compound, symmetry, case, theory, remark, result
(001)-oriented Au2 Ca2 Mg9 Rh1 Y4 surface, "Pmma, no. 51", -, ML-DFT (r2SCAN), -, vacuum work function 3.0 eV
Bi2 S1 Se2, "R3m, no. 160", "Pb_Bi, in the growth environment that most promotes this defect", ML-r2SCAN+rVV10 with HSE06 band edges, further charges may be stable, E_form (EF at midgap) 0.3 eV
glassy GaInS (atomic ratio Ga:In:S = 67:22:11), -, -, ML-r2SCAN+rVV10, a learned potential made the glass, mass density 5.7 g/cc
La2Th2Bi2TeSe, C2/m, -, ML-r2SCAN+rVV10, without LO-TO splitting, highest Γ-point phonon frequency 163 cm⁻¹